Approximate values: calculated results with some random noise added.

The approximate r²SCAN functional places the E_seg (relative to bulk In0.5Al0.5As) for F as an interstitial at the interface of In0.5Al0.5As on InP(001) (0.72×10¹⁴ per cm²) at 0.00 eV.
The approximate r²SCAN prediction for the E_seg (relative to bulk GaAs) of Na as an interstitial at the interface of GaAs on Ge(001) (0.78×10¹⁴ per cm²) is -0.15 eV.
Note that the approximate r²SCAN E_seg (relative to bulk In0.5Al0.5P) for iron incorporated on aluminum, gallium or indium sites at the interface between In0.5Al0.5P and the In0.5Ga0.5P(001) substrate (1.55×10¹⁴/cm²) is about -0.10 eV.
Approximate r²SCAN predicts the E_seg (relative to bulk Si0.25Ge0.75) for substitutional Pb on Ge or Si sites at the Ge/Si0.25Ge0.75(001) interface (0.79×10¹⁴/cm²) (remark: the alloy is an ordered stand-in) to be 0.03 eV.
